However they are worded, all statements below give machine-learned estimates of the named method's results, not calculations or measurements. Some random noise has been added.

For Ni(001) on PtCoO₂(011̄2) with 6.5e14 hydrogen atoms per square centimetre where the two meet (remark: this method has passed no lab check, and failed one on pairs that react), ML-r2SCAN+rVV10 gives the relaxed work of adhesion as about 2.50 J m-2.
ML-DFT-r2SCAN puts the interfacial work of separation (both surfaces relaxed, impurity retained by the one that binds it more strongly) for Au(111) in contact with Ni₂Si(210) across an interface containing an amount of titanium equivalent to 1.06 ML (remark: not checked against measurements) at about 3.66 J m-2.
ML-DFT-HSE06 puts the interstitial binding energy (relative to the existing neutral cluster and a distant neutral interstitial, positive if bound) for interstitial zirconium trapped by a cluster of four Se substituted next to a vacancy in germanium at about 2.6 eV.
The table lists the ML-DFT-r2SCAN dopant segregation energy for the N_Si substitutional defect at the ScP/Si(100) interface (remark: an idealized interface) as -1.6 eV.
Evaluating the relaxed separation work (lower of the values for leaving the impurity on the film or on the substrate) for the interface between Pt(111) and MgO(110) containing a sheet density of 4.6e14 nitrogen atoms per cm² (remark: not checked against measurements) with ML-DFT-r2SCAN gives about 1.0 J m-2.
For the Au(111)/NbC(110) junction incorporating sulfur impurities at 1.3e15 cm⁻² (remark: not checked against measurements), we find the ML-DFT-r2SCAN relaxed work of adhesion to be 0.3 J m-2.
We report the ML-DFT-r2SCAN segregation energy (final minus initial energy as the dopant leaves the semiconductor interior for the best interface site) for a substitutional selenium atom at the interface between IrGa and SiGe(110) (remark: an idealized interface) as -1.7 eV.
Evaluating the binding energy of the complex for neutral pair from neutral constituents (isolated defects minus complex) for the (Sn_Si + Na_Si) complex in elemental silicon-I with ML-DFT-HSE06 gives 0.8 eV.
With exchange and correlation described by ML-DFT-HSE06, the E$_b$ (neutral pair from neutral constituents, > 0 is attractive) for silicon-site fluorine neighboring silicon-site cobalt in zinc blende SiGe (F$\bar{4}$3m, chemically ordered alloy) is 1.31 eV.
When a complex of a substitutional Hf impurity at the Ge site and Na at an interstitial site (Hf_Ge–Naᵢ) in zinc-blende SiGe (chemically ordered alloy) is treated with ML-DFT-HSE06, the association energy for neutral defects (positive = bound) is 0.95 eV.
The short answer is that the ML-r2SCAN+rVV10 relaxed work of separation (impurity left on the energetically preferred surface) for the Ca(001)/ScB₂(101̄1) interface after the addition of 0.88 ML of titanium (remark: this method has passed no lab check, and failed one on pairs that react) is about 1.6 J m-2.
In the case of tellurium on a host lattice site at the interface between Zr₃In and Si(100) (remark: an idealized interface), the dopant segregation energy (positive if the dopant prefers the semiconductor interior to every interface site) from ML-DFT-r2SCAN is -2.5 eV.
